Values estimated by a neural network for possibly hypothetical materials.

trigonal Na₄NiPdCl₁₂ (P3) by ML-HSE06 => predicted band gap 1.77 eV